# Values estimated by a neural network (not first-principles results)

ML-r²SCAN+rVV10 run on RbInBr6 (P1) finished: gap slope with pressure = -74 meV/GPa
ML-r2SCAN meta-GGA run on Ca₂CdZrS₅ (P3₂21, No. 154) finished: gap slope with pressure = -52 meV/GPa
ML-r²SCAN+rVV10 run on Mg3ZnSe4 (P-43m) finished: gap slope with pressure = 79 meV/GPa
ML-r²SCAN+U run on CaGeF₄ (P1̄, No. 2) finished: gap slope with pressure = -77 meV/GPa
ML-r2SCAN meta-GGA run on Tl6Sn2O7 (Im-3) finished: gap slope with pressure = -97 meV/GPa
ML-r²SCAN+rVV10 run on B₅H₁₂AlN (P2₁/c, No. 14) finished: gap slope with pressure = -84 meV/GPa
ML-r2SCAN meta-GGA run on Na₂OsF₇ (P1̄, No. 2) finished: gap slope with pressure = -11 meV/GPa
ML-r²SCAN+rVV10 run on C₁₂H₁₀Mn₂O₆ (P1, No. 1) finished: gap slope with pressure = -24 meV/GPa
ML-r2SCAN meta-GGA run on Mg₂LaSbN₄ (Pmn2₁, No. 31) finished: gap slope with pressure = 33 meV/GPa
ML-r2SCAN meta-GGA run on Ho₃Ta₃S₄O₈ (C2/c, No. 15) (remark: 4f levels left out) finished: gap slope with pressure = -2 meV/GPa
ML-r2SCAN meta-GGA run on Na₂BaHf₂Si₄O₁₄ (Ima2, No. 46) finished: gap slope with pressure = 53 meV/GPa
ML-r²SCAN+rVV10 run on Mn₅Br₉ (R3̄, No. 148) finished: gap slope with pressure = -59 meV/GPa
ML-r²SCAN+U run on Mn(VO)2(AsO4)2 (P21/c) finished: gap slope with pressure = -51 meV/GPa
ML-r²SCAN+rVV10 run on ZnBi₂ (P4₃2₁2, No. 96) finished: gap slope with pressure = 22 meV/GPa
ML-r2SCAN meta-GGA run on Ca₈Si₂Sn₁₄Pt₇O₄₇ (P3, No. 143) finished: gap slope with pressure = 22 meV/GPa
ML-r2SCAN meta-GGA run on Cd₃BeS₄ (P4̄3m, No. 215) finished: gap slope with pressure = 43 meV/GPa
ML-r²SCAN+rVV10 run on RbCeSiSe₄ (P2₁2₁2₁, No. 19) finished: gap slope with pressure = -16 meV/GPa
ML-r2SCAN meta-GGA run on GaCoO₄ (P2₁/c, No. 14) finished: gap slope with pressure = -3 meV/GPa
ML-r²SCAN+U run on MgBi(SeO₄)₂ (P2₁/m, No. 11) finished: gap slope with pressure = 7 meV/GPa
ML-r²SCAN+rVV10 run on K₂LuAlCd₂Te₃S₃ (Cmcm, No. 63) finished: gap slope with pressure = -23 meV/GPa
ML-r2SCAN meta-GGA run on TlTiWO₅F (Ima2, No. 46) finished: gap slope with pressure = -24 meV/GPa
ML-r2SCAN meta-GGA run on EuIn15O24 (P21212) finished: gap slope with pressure = 18 meV/GPa
ML-r²SCAN+rVV10 run on Ba₁₀ScSb₁₉O₂₈ (C2, No. 5) finished: gap slope with pressure = -47 meV/GPa
ML-r²SCAN+rVV10 run on La₆ReCl₁₀ (I4̄, No. 82) finished: gap slope with pressure = -16 meV/GPa